compound & space group & system & functional & remark & result \\
\hline
ScInO3 & Pnma & Fe on In's site & ML-r²SCAN with HSE06 band edges & further charges may be stable & transition level above valence band (0/-1) 3.4 eV \\
GaCaN & P4/nmm & - & ML-DFT (r2SCAN) & - & plasma frequency 4.4 eV \\
InAs3Se6 & P21/m & - & ML-r²SCAN+rVV10 & - & shear modulus 12 GPa \\
(041) PdCa$_2$Sr surface & Cmcm & - & ML-DFT (r2SCAN) & - & work function 2.7 eV \\
NiTh$_3$ & Cmcm & - & ML-r²SCAN, from the Fermi surface & - & mean plasma frequency 3.3 eV \\
Fm-3m YSb(100) on Pbam Ru5Si3(010) & - & - & ML-r²SCAN+rVV10 & this method failed a lab check & work of separation 2.3 J/m² \\
Sc2Hf5Tl2Ga2C4 & P4/mmm & - & ML-r²SCAN+rVV10 & - & formation energy -0.8 eV/atom \\
neodymium hexaboride & Pm-3m & - & ML-DFT (r2SCAN) & 4f levels left out & predicted band gap 0.0 eV \\
AuRh$_4$Y$_5$ & P4/mmm & - & ML-DFT (r2SCAN) & - & bulk modulus 110 GPa \\
bct In(101)/tetragonal BaHI(001) stack & - & - & ML-r²SCAN+rVV10 & this method failed a lab check & work of separation 0.3 J/m² \\
C$_{15}$H$_{17}$Cl$_2$NO & Cc & - & an ML model of an optimally tuned hybrid with spin-orbit coupling & - & predicted band gap 6.1 eV \\
amorphous Nb0.8Sr0.2O1.6N0.4 on monolayer WSe2 & - & - & ML-r²SCAN with hybrid band edges & a learned potential made the glass; this method failed a lab check & electron barrier 0.1 eV \\
Ir$_2$TiO$_3$ & Pbam & - & ML-hybrid DFT (HSE06) & - & formation energy -1.6 eV/atom \\
Be(SeS3)2 & P21/c & - & ML-r²SCANh & - & static dielectric constant 6.2 \\
ZnMg$_3$O$_4$ & Cm & Mg diffusing interstitially, ion charge: 2, path: the easiest & ML-HSE06 on a learned potential's paths & - & migration barrier 0.8 eV \\
(0001) Nb$_9$NaC$_6$Se$_6$ surface & P-31m & - & ML-DFT (r2SCAN) & - & work function 2.5 eV \\